Estimated by a model fitted to DFT

With ML-predicted r2SCAN, we obtain for interstitial Te atoms with charge -2 in HfZrO4 (Pc) (ordered ferroelectric) a migration barrier of 1.24 eV.
Calculations on diffusing Ta interstitials in the +2 charge state in bixbyite In2O3 with ML-predicted r2SCAN yield a diffusion barrier of 1.73 eV.
Calculations on Br_O with a neighbouring V_O, q = -1 in monoclinic HfO2 with estimated r2SCAN yield a migration barrier of 3.32 eV.
Calculations on Si interstitial with charge -2 in La2O3 (hexagonal) with ML-r2SCAN yield a migration enthalpy of 1.02 eV.
Calculations on Si_int in charge state +2 in GaSb (F-43m) (zinc-blende) with ML-estimated HSE06 yield a rate-limiting migration barrier of 0.99 eV.
With surrogate r2SCAN, we obtain for interstitial I carrying total charge -1 in α-Al2O3 a migration barrier of 1.62 eV.
With ML-predicted r2SCAN, we obtain for substitutional Mo on the N sublattice diffusing with a N vacancy in TiN (Fm-3m) (rock-salt) a migration enthalpy of 3.7 eV.
With estimated r2SCAN, we obtain for As(W) diffusing via V(W) in W (bcc) an activation energy for migration of 2.09 eV.
Calculations on N migration by the vacancy mechanism in ZrO2 (P21/c) (monoclinic, on O's site, paired with a vacancy of O, charge +3) with ML-predicted r2SCAN yield a migration barrier of 1.83 eV.
Calculations on Zn migration by the vacancy mechanism in TaN (P-6m2) (WC-type, on N's site, paired with a vacancy of N) with ML-r2SCAN yield a migration barrier of 4.69 eV.
With ML-predicted HSE06, we obtain for migration of interstitial Ru in WSe2 (P63/mmc) (bulk 2H, charge +1) a migration barrier of 1.04 eV.
Calculations on Ge on interstitial sites in charge state +1 in silicon with ML-predicted HSE06 yield an activation energy for migration of 0.73 eV.
Calculations on substitutional Ba on the Si sublattice diffusing with a Si vacancy, q = +2 in SiC (P63mc) (4H) with estimated r2SCAN yield a kinetic barrier to long-range diffusion of 5.15 eV.
With ML-predicted HSE06, we obtain for Pd in interstitial configuration, q = 0 in orthorhombic YF3 a kinetic barrier to long-range diffusion of 0.75 eV.
With ML-predicted HSE06, we obtain for Pd(i)^+2 in Y3Al5O12 (Ia-3d) (garnet) a migration enthalpy of 0.93 eV.
Calculations on the W_Ga-V_Ga pair in charge state -3 in GaN (P63mc) (wurtzite) with ML-estimated HSE06 yield a long-range migration barrier of 2.8 eV.